Machine-learning estimates, not calculations

GaSb-I, nearest-neighbour pair of a vacancy left by a missing Ga atom and Na occupying one Ga site / estimated HSE06 / stabilization energy of the pair in Na_Ga(0) + v_Ga(-1) + h⁺ → Na_Ga–v_Ga(0): 1.04 eV
rutile TiO2 [P42/mnm], Ca_Ti-N_O pair / estimated HSE06 / binding energy (positive if they attract) (Fermi level at mid-gap): -0.12 eV
wurtzite AlN, nearest-neighbour configuration of one Co atom in an interstitial position and O occupying one N site / estimated HSE06 (remark: shallow levels aren't counted) / thermodynamic +1/0 level above the valence band: 4.07 eV
AlAs [F-43m], vacancy-mediated C_As (V_As partner) in the -2 charge state, zinc-blende / ML-HSE06 / hopping barrier for long-range diffusion: 2.6 eV
zinc-blende SiGe, H interstitial immediately neighbouring Zn on the Si sublattice, an ordered alloy / surrogate HSE06 / pair binding energy for a Fermi level at the valence band's top: 0.86 eV
bixbyite In2O3, nearest-neighbour pair of an extra Li atom between lattice sites and the Mo-on-In substitution / ML-HSE06 (remark: shallow levels aren't counted) / energy of the +4/+3 transition above the valence band top: 1.29 eV
4H-SiC, Mn on Si's site next to Zn on C's site / ML-predicted HSE06 (remark: shallow levels aren't counted) / -1/-2 level, VBM-referenced: 2.43 eV
zinc-blende ZnS, +2 state of Pt(i) / ML-predicted r2SCAN / migration energy: 0.93 eV
α-quartz SiO2, complex of Be at a Si site and Ge in place of one Si atom / ML-HSE06 / binding energy (positive if they attract) (between neutral defects): 0.27 eV
Pt [Fm-3m], Pd_Pt with a neighbouring V_Pt, fcc / ML-r2SCAN / rate-limiting migration barrier: 1.33 eV
α-Al2O3 [R-3c], V_Al defect adjacent to the Al monovacancy / surrogate HSE06 (remark: shallow levels aren't counted) / transition level below conduction band (-2/-3): 5.97 eV
diamond-cubic Ge [Fd-3m], chlorine replacing a germanium atom next to gallium replacing a germanium atom / ML-HSE06 (remark: shallow levels aren't counted) / ε(+1/0) referenced to the valence band edge: 0.49 eV
crystalline InGaZnO4, with Ga and Zn ordered in rows, Sn_In-Y_Zn complex / estimated HSE06 / binding energy at E_F = the conduction band's bottom: -0.25 eV
zinc-blende GaAs, complex of a N_As substitution and niobium on the gallium site / estimated HSE06 (remark: shallow levels aren't counted) / thermodynamic +2/+1 level above the valence band: 0.13 eV
monoclinic HfO2, Be in place of one Hf atom next to P replacing an O atom / ML-estimated HSE06 / reaction energy gain for Be_Hf(-2) + P_O(+5) → Be_Hf–P_O(+3): 5.54 eV
MgO [Fm-3m], K_Mg-F_i pair / estimated HSE06 / neutral complex dissociation energy: 1.74 eV
YF3, Pd(i) [+2], orthorhombic / ML-estimated r2SCAN / activation energy for migration: 1.82 eV
zinc-blende ZnTe, F on Te moving with a neighbouring V_Te, q = -1 / ML-estimated r2SCAN / long-range migration barrier: 2.1 eV
Cu2O [Pn-3m], Cl atom occupying an O site next to a S atom occupying an O site / ML-estimated HSE06 (remark: shallow levels aren't counted) / ε(+1/-1) − E_V: 1.3 eV
alpha-GaN, Be_i defect in the first coordination shell of a vacancy left by a missing N atom / ML-predicted HSE06 / binding energy (positive if they attract) (Fermi level at mid-gap): -0.4 eV
wurtzite ZnO, one Ag atom in place of a host Zn atom adjacent to Se occupying one O site / ML-HSE06 (remark: shallow levels aren't counted) / +1/0 thermodynamic level (from VBM): 0.76 eV
diamond cubic Si [Fd-3m], Te on Si's site next to interstitial Be / surrogate HSE06 / reaction energy gain for Te_Si(+2) + Be_i(0) → Te_Si–Be_i(+2): 0.81 eV
ZnSe, Ru(i) carrying total charge +1, zinc-blende / surrogate r2SCAN / long-range migration barrier: 0.68 eV
β-Ga2O3, Mo_Ga-N_O pair / estimated HSE06 / binding energy (attraction positive) for Mo_Ga(0) + N_O(-1) → Mo_Ga–N_O(-1): 0.08 eV
Ir [Fm-3m], vacancy-mediated bismuth diffusion, fcc, on Ir's site, paired with a vacancy of Ir / surrogate r2SCAN / energy barrier for diffusion (excluding formation): 2.62 eV
zinc-blende InP [F-43m], single Mg atom replacing In adjacent to an interstitial Li atom / estimated HSE06 / binding energy (positive if they attract) (Fermi level at the conduction band's bottom): 0.38 eV
2H-MoS2 [P63/mmc], complex of a Cu_Mo substitution and a N interstitial / ML-estimated HSE06 / pair binding energy for a Fermi level at mid-gap: 1.47 eV
β-Si3N4, Ca on Si's site next to S on N's site / ML-predicted HSE06 / binding energy (positive if they attract) (Ca_Si(-1) + S_N(+1) → Ca_Si–S_N(0)): 1.44 eV
wurtzite BeO [P63mc], single H interstitial directly beside Si on the Be sublattice / surrogate HSE06 (remark: shallow levels aren't counted) / transition level above valence band (+1/-1): 7.22 eV
bulk 2H-WSe2, C_W-P_Se pair / ML-predicted HSE06 / binding energy (attraction positive) for C_W(0) + P_Se(-1) → C_W–P_Se(-1): 0.31 eV
Hf0.5Zr0.5O2 in hafnia's polar orthorhombic form, with Hf and Zr in alternate (001) planes, nearest-neighbour pair of substitutional As on the Hf site and the Al-on-Hf substitution / ML-HSE06 (remark: shallow levels aren't counted) / position of the +1/0 level above the VBM: 0.92 eV
ZrSiO4 [I41/amd], Ge_int, q = +2, zircon-type / surrogate HSE06 / migration barrier: 0.62 eV